Compound  Functional  Remark  Schottky barrier height for electrons [eV]
monolayer MoSi2N4 on Ir(111)  ML-r2SCAN+rVV10 with HSE06 band edges  this method failed a lab check  1.2
monolayer SnO on Cu(100)  ML-r2SCAN+rVV10 with HSE06 band edges  this method failed a lab check  1.6
PtTe contact to monolayer WSSe (Se side down)  ML-r2SCAN+rVV10 with HSE06 band edges  this method failed a lab check  1.4
monolayer MoS2 on Pt(100)  ML-r2SCAN+rVV10 with HSE06 band edges  this method failed a lab check  0.9
Rh (111) contact to monolayer WSSe (Se side down)  ML-r2SCAN+rVV10 with HSE06 band edges  this method failed a lab check  1.1
monolayer GaTe on Ru(10-10)  ML-r2SCAN+rVV10 with HSE06 band edges  this method failed a lab check  0.8
monolayer Sb2Te3 on As(0001)  ML-r2SCAN+rVV10 with HSE06 band edges  this method failed a lab check  -0.1
ZrN (100) contact to monolayer GeS  ML-r2SCAN+rVV10 with HSE06 band edges  this method failed a lab check  0.4
In (001) contact to monolayer Bi2Te3  ML-r2SCAN+rVV10 with HSE06 band edges  this method failed a lab check  -0.7
NiSi2 (111) contact to monolayer ZrNCl  ML-r2SCAN+rVV10 with HSE06 band edges  this method failed a lab check  0.2
Pb (100) contact to monolayer MoTe2  ML-r2SCAN+rVV10 with HSE06 band edges  this method failed a lab check  0.5
Y (0001) contact to monolayer PtTe2  ML-r2SCAN+rVV10 with HSE06 band edges  this method failed a lab check  1.0
NiTe2 contact to monolayer PdSe2  ML-r2SCAN+rVV10 with HSE06 band edges  this method failed a lab check  0.9
Sb (0001) contact to monolayer GeSe  ML-r2SCAN+rVV10 with HSE06 band edges  this method failed a lab check  1.0
Pt (110) contact to monolayer MoSi2N4  ML-r2SCAN+rVV10 with HSE06 band edges  this method failed a lab check  0.5
monolayer α-In2Se3 (octahedral In down) on TiN(110)  ML-r2SCAN+rVV10 with HSE06 band edges  this method failed a lab check  -0.1
Pd (110) contact to monolayer GaSe  ML-r2SCAN+rVV10 with HSE06 band edges  this method failed a lab check  1.2
monolayer PbI2 on Pd(110)  ML-r2SCAN+rVV10 with HSE06 band edges  this method failed a lab check  0.9
Sn (100) contact to monolayer GaTe  ML-r2SCAN+rVV10 with HSE06 band edges  this method failed a lab check  0.6
ZrSiSe contact to monolayer GaS  ML-r2SCAN+rVV10 with HSE06 band edges  this method failed a lab check  1.4
CoSi2 (110) contact to monolayer SnS2  ML-r2SCAN+rVV10 with HSE06 band edges  this method failed a lab check  0.6
monolayer ZrSe3 on VN(100)  ML-r2SCAN+rVV10 with HSE06 band edges  this method failed a lab check  0.4
monolayer MoSi2N4 on NbC(100)  ML-r2SCAN+rVV10 with HSE06 band edges  this method failed a lab check  0.0